formula	symmetry	functional	conduction-band effective mass [m_0]
Bi2NiHfO6	Fm-3m	ML-r2SCAN+U	0.45